Crystal & Space group & Case & Theory & Remark & Result \\
\hline
LaPtGe & I41md & (112) surface & an ML model of the study of adsorption in HSE06 (starting from r2SCAN+rVV10's structures) & - & adsorption energy E$_{ads}$ of O at the HSE06 level -1.04 eV \\
amorphous Si$_9$Ge$_{14}$Sb$_{14}$Te$_{63}$ & - & - & ML-r2SCAN+D3 & a learned potential made the glass & predicted band gap excluding tail states 1.05 eV \\
Ti$_2$Mn$_3$Fe(01-12) surface & R-3m, No. 166 & - & ML-r²SCAN & - & vacuum work function 3.97 eV \\
In0.5625Al0.3125Ga0.125As/AlAs0.75Sb0.25 on InP(001) & - & - & ML-HSE06 + SOC & this method failed a lab check & conduction band offset (AlAs$_{0.75}$Sb$_{0.25}$ relative to In$_{0.5625}$Al$_{0.3125}$Ga$_{0.125}$As) 0.43 eV \\
β-Al$_{0.75}$In$_{0.25}$GaO$_3$–β-Al$_{0.75}$Ga$_{1.25}$O$_3$ heterointerface on β-AlScO$_3$(010) & - & - & an ML model of a dielectric-dependent hybrid + SOC & this method failed a lab check & valence band offset (β-Al$_{0.75}$In$_{0.25}$GaO$_3$ relative to β-Al$_{0.75}$Ga$_{1.25}$O$_3$) 0.06 eV \\
Th$_2$SiC & I-42d, No. 122 & - & ML-r²SCAN & - & enthalpy of formation -0.44 eV/atom \\
Fe(110)/LiF(001) (rock salt type) stack & - & - & ML-r2SCAN+rVV10 with HSE06 band edges & - & n-type Schottky barrier 5.75 eV \\
La$_2$YOs$_4$Sb$_3$ & P-4m2, No. 115 & - & ML-r²SCAN & - & bulk modulus 133 GPa \\
RhPSe(1 0 0) surface & P2$_1$/c, No. 14 & - & ML-r²SCAN & - & VBM depth below vacuum 5.44 eV \\
CuAl$_2$SnSiSe$_5$ & C2/m, No. 12 & neutral missing Cu atom (v$_{Cu}$), Cu-rich & ML-r²SCAN & - & E$_f$ 0.38 eV \\
cubic MgCu$_2$(111)/cubic PbTe(110) & - & - & ML-r2SCAN+rVV10 & this method failed a lab check & ideal work of separation 1.40 J/m² \\
Rb$_2$SnO$_2$(0 1 1) surface & P-1, No. 2 & - & ML-r2SCAN+rVV10 & - & VBM depth below vacuum 2.98 eV \\
tetragonal BaTiO$_3$(100)/cubic InSb(110) & - & - & ML-r2SCAN+rVV10 & this method failed a lab check & ideal work of separation 0.49 J/m² \\
Sc$_2$IrGe$_2$ & C2/m, No. 12 & - & ML-r2SCAN, quasi-harmonic to first order & - & α$_V$/3 at 300 K (r2SCAN) 9.9 ppm/°C \\
In$_{0.9375}$Al$_{0.0625}$As$_{0.9375}$Sb$_{0.0625}$–Zn$_{0.3125}$Cd$_{0.6875}$Se heterointerface on In$_{0.5}$Al$_{0.5}$As(001) & - & - & ML-HSE06 + SOC & this method failed a lab check & valence band offset (In$_{0.9375}$Al$_{0.0625}$As$_{0.9375}$Sb$_{0.0625}$ relative to Zn$_{0.3125}$Cd$_{0.6875}$Se) 0.99 eV \\
FeBSb & C2/m, No. 12 & neutral missing B atom (v$_{B}$), B-rich & ML-r²SCAN & - & E$_f$ 1.11 eV \\
monolayer SnO on HfTe2 & - & - & ML-r2SCAN+rVV10 with HSE06 band edges & this method failed a lab check & n-type Schottky barrier 2.63 eV \\
BaWSe4 & C2/c & (111) surface, from the bulk band edges & ML-r²SCAN & - & VBM depth below vacuum 5.49 eV \\
monoclinic ZrTe$_3$(001)/orthorhombic W$_2$C(010) & - & - & ML-r2SCAN+rVV10 & this method failed a lab check & ideal work of separation 1.79 J/m² \\
Hf3Si2 on GaP(110) & - & - & ML-r²SCAN & - & interface energy per unit area 0.60 J/m² \\
tainiolite (K$_{0.5}$Li$_{0.5}$MgSi$_2$O$_5$F) & - & - & ML-r²SCAN & - & static dielectric constant κ 6.16 \\
Sn5Sb4Te & Immm & - & ML-r²SCAN & - & bulk modulus 55 GPa \\
Y$_3$ScC$_{11}$ & Pmmm, No. 47 & - & ML-r²SCAN & - & direction-averaged coefficient of linear thermal expansion (CLTE) at 300 K 8.9 ppm/°C \\
Ba$_{0.5}$Sr$_{0.5}$Zr$_{0.25}$Ge$_{0.75}$O$_3$–LaAlO$_3$ heterointerface on LSAT(001) & - & - & an ML model of a dielectric-dependent hybrid + SOC & this method failed a lab check & valence band offset (Ba$_{0.5}$Sr$_{0.5}$Zr$_{0.25}$Ge$_{0.75}$O$_3$ relative to LaAlO$_3$) -0.08 eV \\